A fitted model's guesses for real and hypothetical materials (not first-principles results)

## Ba3CaTa2O9 (space group P-3m1), interstitial Al, in the growth that favours it most
ML-r2SCAN with HSE06 band edges results
remark: further charges may be stable
ΔHf (EF = E_VBM + Eg/2): -0.61 eV

## LiAl2AsS2 (space group I-4m2), Sn on As's site
an ML model of the study of a defect (r2SCAN+rVV10, against HSE06's band edges) results
remark: further charges may be stable
defect formation energy at mid-gap under the most favorable growth conditions: 1.44 eV

## SrSnSe2 (space group R-3m), P on Se's site, in the growth that favours it most
ML-r2SCAN+rVV10 with HSE06 band edges results
remark: further charges may be stable
ΔHf (EF = E_VBM + Eg/2): 0.50 eV

## Ba5Te3Se2 (space group I-4m2), interstitial Se, in the growth that favours it most
ML-r2SCAN with HSE06 band edges results
remark: further charges may be stable
ΔHf (EF = E_VBM + Eg/2): 1.24 eV

## Ag2HgSiS4 (space group I-42m), interstitial H, in the growth that favours it most
ML-r2SCAN with HSE06 band edges results
remark: further charges may be stable
ΔHf (EF = E_VBM + Eg/2): 0.97 eV

## Cu2HgSiTe2S2 (space group C2), La on Hg's site, in the growth that favours it most
ML-r2SCAN with HSE06 band edges results
remark: further charges may be stable
ΔHf (EF = E_VBM + Eg/2): 1.72 eV

## CaSeO3 (space group P21/m), Li on Ca's site, in the growth that favours it most
ML-r2SCAN with HSE06 band edges results
remark: further charges may be stable
ΔHf (EF = E_VBM + Eg/2): 0.09 eV

## Rb2Ag4S3 (space group C2/m), H-on-S substitution (HS), in the growth that favours it most
ML-r2SCAN with HSE06 band edges results
remark: further charges may be stable
ΔHf (EF = E_VBM + Eg/2): 1.88 eV

## RbDyS2 (space group R-3m), H interstitial defect (H_i), in the growth that favours it most
ML-r2SCAN+rVV10 with HSE06 band edges results
remark: further charges may be stable
ΔHf (EF = E_VBM + Eg/2): 1.71 eV

## Ba3(SbO4)2 (space group R-3m), N on Sb's site, in the growth that favours it most
ML-r2SCAN with HSE06 band edges results
remark: further charges may be stable
ΔHf (EF = E_VBM + Eg/2): 3.67 eV

## Mg3Al14O24 (space group Cm), N-on-O substitution (NO), in the growth that favours it most
ML-r2SCAN with HSE06 band edges results
remark: further charges may be stable
ΔHf (EF = E_VBM + Eg/2): 0.99 eV

## Ba7BeBr6O5 (space group Fdd2), Mg interstitial defect (Mg_i)
an ML model of the study of a defect (r2SCAN, against HSE06's band edges) results
remark: further charges may be stable
defect formation energy at mid-gap under the most favorable growth conditions: 0.22 eV

## Sc2Nb2Bi2S3O8 (space group P21), N-on-O substitution (NO), in the growth that favours it most
ML-r2SCAN+rVV10 with HSE06 band edges results
remark: further charges may be stable
ΔHf (EF = E_VBM + Eg/2): 1.66 eV

## ordered In0.5Al0.5N (space group I-42d), Ge interstitial defect (Ge_i), in the growth that favours it most
ML-r2SCAN with HSE06 band edges results
remark: further charges may be stable
ΔHf (EF = E_VBM + Eg/2): 4.27 eV

## BaZn2Si2O7 (space group Cmcm), Al on Zn's site, in the growth that favours it most
ML-r2SCAN with HSE06 band edges results
remark: further charges may be stable
ΔHf (EF = E_VBM + Eg/2): -0.51 eV

## BeP2 (space group C2/c), Si-on-P substitution (SiP)
an ML model of the study of a defect (r2SCAN, against HSE06's band edges) results
remark: further charges may be stable
defect formation energy at mid-gap under the most favorable growth conditions: 1.56 eV

## Cu3Ga3Te4Se2 (space group #5), Tm dopant on a Cu site, in the growth limit that most favours this defect
ML-r2SCAN+rVV10 with HSE06 band edges results
remark: further charges may be stable
ΔHf (EF = E_VBM + Eg/2): 2.83 eV

## As2O3 (space group Pccn), interstitial As, in the growth that favours it most
ML-r2SCAN with HSE06 band edges results
remark: further charges may be stable
ΔHf (EF = E_VBM + Eg/2): 2.93 eV

## BaAuTeF (space group Cmme), Au vacancy defect (VAu), in the growth that favours it most
ML-r2SCAN with HSE06 band edges results
remark: further charges may be stable
ΔHf (EF = E_VBM + Eg/2): -0.32 eV

## HfTiO4 (space group P-1), interstitial N
an ML model of the study of a defect (r2SCAN, against HSE06's band edges, with one trapped carrier's self-interaction removed) results
remark: further charges may be stable
defect formation energy at mid-gap under the most favorable growth conditions: 5.37 eV

## Li7TaO6 (space group R3), Mg on Li's site, in the growth that favours it most
ML-r2SCAN with HSE06 band edges results
remark: further charges may be stable
ΔHf (EF = E_VBM + Eg/2): -0.51 eV

## ordered Cs0.5Rb0.5SmS2 (space group Pmma), Sb-on-S substitution (SbS)
an ML model of the study of a defect (r2SCAN, against HSE06's band edges) results
remark: further charges may be stable
defect formation energy at mid-gap under the most favorable growth conditions: 1.55 eV

## ScVCo2Sb2 (space group Pmn21), O-on-Sb substitution (O_Sb), in the growth that favours it most
ML-r2SCAN with HSE06 band edges results
remark: further charges may be stable
ΔHf (EF = E_VBM + Eg/2): 5.53 eV

## Ba2Sr4Nd6O15 (space group R-3), Y-on-Sr substitution (YSr), in the growth that favours it most
ML-r2SCAN with HSE06 band edges results
remark: further charges may be stable
ΔHf (EF = E_VBM + Eg/2): -1.07 eV